Surrogate-model predictions for possibly hypothetical materials:

When substitutional indium on the cadmium site in cadmium vanadium oxide CdV₂O₆ [C2/m, no. 12] is calculated with ML-r2SCAN with HSE06 band edges (remark: further charges may be stable), the (+1/0) level relative to the valence band maximum is 2.82 eV.
We ran ML-HSE06 on a tellurium-on-nitrogen antisite defect in Hf₂N₂Te [P6₃/mmc, no. 194] (remark: further charges may be stable) and found that its (+1/0) level relative to the valence band maximum is 0.84 eV.